Approximate values from a learned model for known or invented materials (not simulated directly)

At the ML-r2SCAN+rVV10 level, Cs3As4P3 in R3 (remark: without LO-TO splitting) shows a top optical phonon of 433 cm-1.
At the ML-r2SCAN level, Ca4TiN4 in I4/m, tetragonal (remark: without LO-TO splitting) shows a top optical phonon of 708 cm-1.